At the ML-DFT (r2SCAN) level, intermetallic Sr2Pd7Al12 (space group P-6) shows a shear modulus of 40 GPa.
According to ML-r2SCAN+rVV10, TlCuRhBr6 (thallium copper rhodium bromide) (space group C2) has a static dielectric constant of 10.
At the ML-r2SCAN+rVV10 level, hexagonal ZrB2(0001) on top of monoclinic Y2Si2O7(110) (remark: this method failed a lab check) shows a work of separation of 1.7 J/m².
At the ML-HSE06 + SOC level, an In0.1875Ga0.8125As0.25Sb0.75/In0.1875Ga0.8125Sb heterostructure, pseudomorphic on InP(001) (remark: this method failed a lab check) shows a hole barrier from the first layer into the second of -0.2 eV.
At the ML-DFT (r2SCAN) level, the (010) surface of Bi3AlSb2S11 (space group Pc) shows an ionization potential of 6.2 eV.
At the ML-r2SCAN+rVV10 with HSE06 band edges level, La(001) on PbF2(111) (fluorite structure) shows an electron barrier of 1.5 eV.
At the ML-r2SCAN+rVV10 level, Ag5BiTe4 (silver bismuth telluride) (space group C2/c) shows a bulk modulus of 44 GPa.
According to ML-DFT (r2SCAN), the (0001) surface of RbAl5Ta3 (space group P-31m) has a surface energy of 0.2 J/m2.
At the ML-r2SCAN+rVV10 level, a stack of two Bi2TeS2 monolayers (remark: this method failed a lab check) shows a work of separation of 0.28 J/m².
At the ML-HSE06 + SOC level, an InAs/In0.75Ga0.25As0.25P0.75 heterostructure, pseudomorphic on In0.4375Ga0.5625As(001) (remark: this method failed a lab check) shows an electron barrier from the first layer into the second of 0.4 eV.
According to ML-DFT (r2SCAN), Ba2Sb2O7 (space group P-3m1) (evaluated at temperature T = 300 K) has an isotopically pure lattice thermal conductivity of 4 W/(m K).
According to ML-r2SCAN with HSE06 band edges, Nb3Rh on top of GaN(000-1) (remark: this method failed a lab check) has an electron barrier of 0.9 eV.